ML-r²SCAN+rVV10 gives the (110) surface of Sr2MgWO6 (I4/m) an ionization potential of 5.04 eV.
ML-r²SCAN predicts that a (112)-oriented surface of Cs<sub>2</sub>GeHg (Cmcm, #63) has an ionization potential of 1.96 eV.
ML-r²SCAN predicts that a (001)-oriented surface of As<sub>2</sub>CuO<sub>4</sub> (P4/ncc, #130) has an ionization potential of 5.80 eV.
ML-r²SCAN+U+rVV10 predicts that the (100) surface of CdMnGeO4 (Pnma) has an ionization potential of 4.60 eV.